ML-r2SCAN gives Nb4CoAl [P4/mcc] a lowest plasma frequency of 2.28 eV. ML-r2SCAN shifted to the HSE06 gap gives MgZrF6 [Cmme] an efficiency of an ideal solar cell 0.5 μm thick by direct absorption of 0.0 %. ML-r2SCAN gives Ca$_4$Y$_3$Sc$_3$Ga$_8$ [Cmce] a least unscreened plasma energy over polarisations of 1.34 eV. ML-r2SCAN predicts that YHfCa [I4mm] has a permittivity at 633 nm (ε2) of 16.8. ML-r2SCAN gives ScF$_3$ [P6$_3$/m] a mean sound speed of 3.67 km/s. ML-HSE06 gives HfTiVO$_6$ [P4$_2$nm] a reflectance below the gap of 0.166. ML-HSE06 + SOC predicts that the junction between In$_{0.125}$Al$_{0.4375}$Ga$_{0.4375}$As and AlSb$_{0.1875}$As$_{0.8125}$, pseudomorphic on In$_{0.8125}$Ga$_{0.1875}$As(001) has an estimated first layer's gap of 0.93 eV. ML-r2SCAN predicts that Cu$_2$Ge [P4/nmm] has an elastic constant (C66) of 42.5 GPa. ML-r2SCAN predicts that Hf3Rh [Fm-3m] has a transverse sound speed of 1.77 km/s. ML-r2SCAN+U and HSE06 predicts that Ni$_2$In$_2$S$_7$ [F222] has an electronic polarisability of 38.6 Å³ per formula unit. ML-r2SCAN predicts that SrAg$_4$Sb$_2$ [P4$_2$/mnm] has a resistivity times mean free path along best axis of 25.8 ×10⁻¹⁶ Ω m². ML-r2SCAN+rVV10 gives hexagonal Co(10-11) grown on SiGe(110) a shortest distance across of 2.25 Å. ML-r2SCAN + SOC predicts that half-Heusler TaIrSn has a conduction spin splitting of 0.0 meV. ML-r2SCAN gives Mg$_8$Ni$_2$In [Cm] a least unscreened plasma energy over polarisations of 4.27 eV. ML-r2SCAN predicts that Ti$_{15}$NbSi$_4$Sb$_4$ [P4mm] has an elastic constant (C66) of 94.9 GPa. ML-r2SCAN predicts that Y4IrAu3 [Amm2] has an interband ε2 (1.5 eV) of 20.2.